Estimated by a model fitted to DFT

ML-predicted r²SCAN+rVV10 run on rhombohedral Ba3Nb2O8(01-12)/cubic BaSnO3(110) interface finished: work of separation per unit area = 1.44 J m⁻²
ML-predicted r²SCAN+rVV10 run on fcc Co(100)/monoclinic TiS3(10-1) interface (remark: this method failed a lab check: work of separation) finished: work of separation per unit area = 2.38 J m⁻²
ML-predicted r²SCAN+rVV10 run on trigonal SrZn2As2(10-11)/cubic Y3Al5O12(110) interface finished: work of separation per unit area = 1.27 J m⁻²
ML-predicted r²SCAN+rVV10 run on hexagonal Hf5Si3(0001)/hexagonal Ti(0001) interface finished: work of separation per unit area = 4.23 J m⁻²
ML-predicted r²SCAN+rVV10 run on CaFe2O4-type SrY2O4(100)/rhombohedral KYS2(0001) interface finished: work of separation per unit area = 0.92 J m⁻²
ML-predicted r²SCAN+rVV10 run on cubic RuS2(100)/cubic Cu3NbSe4(100) interface finished: work of separation per unit area = 1.07 J m⁻²
ML-predicted r²SCAN+rVV10 run on cubic C(110)/cubic RbH(100) interface finished: work of separation per unit area = 0.5 J m⁻²
ML-predicted r²SCAN+rVV10 run on orthorhombic ZnGeN2(100)/orthorhombic Ca2SiO4(110) interface finished: work of separation per unit area = 1.09 J m⁻²